Crystal & Theory & Remark & Schottky barrier to the conduction band [eV] \\
\hline
LaPd3(111)/PbZrO3(001) Schottky contact & ML-r²SCAN+rVV10 with HSE06 band edges & this method failed a lab check & 0.48 \\
Fm-3m ThSe(100) on Fd-3m CoCr2O4(111) & ML-r²SCAN+rVV10 with HSE06 band edges & this method failed a lab check & 1.48 \\
Sr3SnO(111)/Bi2Sn2O7(110) Schottky contact & ML-r²SCAN+rVV10 with HSE06 band edges & this method failed a lab check & 0.52 \\
P21/c MoO2(010) on P3221 SiO2(10-10), fit 3 & ML-r²SCAN+rVV10 with HSE06 band edges & this method failed a lab check & 3.79 \\